A fitted model's guesses (not calculations).

With ML-r²SCAN, we obtain for monoclinic SrGaF5 [P2_1/c] a shear modulus of 28.5 GPa.

Calculations on orthorhombic RbEuPO4 [Pnma] with ML-r²SCAN+rVV10 yield a shear modulus of 29.7 GPa.

Calculations on tetragonal Mn2Pt9Ag [P4/mmm] with ML-r²SCAN yield a shear modulus of 80 GPa.

Calculations on Mn2CoN3 [P-3m1] with ML-r²SCAN yield a shear modulus of 129 GPa.